Surrogate-model predictions

## HfZrO4 in Pc, Ga on Zr's site next to La on Zr's site, an ordered alloy
ML-predicted HSE06 results
binding energy E<sub>b</sub> for (Ga<sub>Zr</sub>-La<sub>Zr</sub>)[+1] from Ga<sub>Zr</sub>[+1] + La<sub>Zr</sub>[0] (energy cost of separating the pair): 1.22 eV

## alpha-quartz GeO<sub>2</sub> in P3<sub>1</sub>21, trigonal, gallium-fluorine pair (Ga<sub>O</sub>–F<sub>O</sub>)
ML-predicted HSE06 results
binding energy E<sub>b</sub> for (F<sub>O</sub>-Ga<sub>O</sub>)[0] from F<sub>O</sub>[+1] + Ga<sub>O</sub>[−1] (energy cost of separating the pair): 1.77 eV

## c-In<sub>2</sub>O<sub>3</sub>, chlorine-nitrogen pair (Cl<sub>i</sub>–N<sub>O</sub>)
ML-predicted HSE06 results
binding energy E<sub>b</sub> for neutral defects (energy cost of separating the pair): 1.64 eV

## HfO2 in Pca21, Cd on Hf's site next to Mg on Hf's site
ML-estimated HSE06 results
binding energy E<sub>b</sub> for (Cd<sub>Hf</sub>-Mg<sub>Hf</sub>)[−2] from Cd<sub>Hf</sub>[−1] + Mg<sub>Hf</sub>[−1] (energy cost of separating the pair): 0.89 eV